Values estimated by a neural network (not simulated directly):

amorphous Si12Te85Se3 was studied in ML-r2SCAN+rVV10 (remark: a learned potential made the glass), where its density equals 5.24 g/cc.

amorphous Si$_{0.6}$La$_{0.18}$Zn$_{0.12}$B$_{0.1}$O$_{1.74}$ was studied in ML-r2SCAN+rVV10 (remark: a learned potential made the glass), where its density equals 3.42 g/cc.